{"compound": "PbIn2O4", "space_group": "Fd-3m", "method": "ML-r2SCAN+rVV10", "bulk modulus [GPa]": 125}
{"compound": "SrZn3V2S8(SH)2", "space_group": "R-3m", "method": "ML-r2SCAN", "bulk modulus [GPa]": 35.1}
{"compound": "Gd9Ag4Se12O38F7", "space_group": "P6_3mc", "method": "ML-r2SCAN", "bulk modulus [GPa]": 59}
{"compound": "Rh7Ir3", "space_group": "C2/m", "method": "ML-r2SCAN", "bulk modulus [GPa]": 316}
{"compound": "Cr2ZnGe", "space_group": "Fm-3m", "method": "ML-r2SCAN", "bulk modulus [GPa]": 100}
{"compound": "Ag4SnBi", "space_group": "F-43m", "method": "ML-r2SCAN", "bulk modulus [GPa]": 78}
{"compound": "AgTh2S3", "space_group": "P-3m1", "method": "ML-r2SCAN", "bulk modulus [GPa]": 77}
{"compound": "GaNbS4", "space_group": "Cmmm", "method": "ML-r2SCAN", "bulk modulus [GPa]": 50.2}
{"compound": "SrCaHf2As4O16", "space_group": "C2/m", "method": "ML-r2SCAN", "bulk modulus [GPa]": 62}
{"compound": "Rb6Pb5KCl18", "space_group": "P-1", "method": "ML-r2SCAN+rVV10", "bulk modulus [GPa]": 20.8}
{"compound": "Zr3NbO", "space_group": "Pm-3m", "method": "ML-r2SCAN+rVV10", "bulk modulus [GPa]": 156}
{"compound": "K4SiSO7", "space_group": "R-3m", "method": "ML-r2SCAN+rVV10", "bulk modulus [GPa]": 57}
{"compound": "FeAlN2", "space_group": "Pna2_1", "method": "ML-r2SCAN", "bulk modulus [GPa]": 200}
{"compound": "CsSb(SO4)2", "space_group": "C2", "method": "ML-r2SCAN", "bulk modulus [GPa]": 22.9}
{"compound": "Sr3Mg3InSnHg4", "space_group": "C2/m", "method": "ML-r2SCAN", "bulk modulus [GPa]": 41.0}
{"compound": "Ba15Al2InPd6", "space_group": "I4/mcm", "method": "ML-r2SCAN", "bulk modulus [GPa]": 20.7}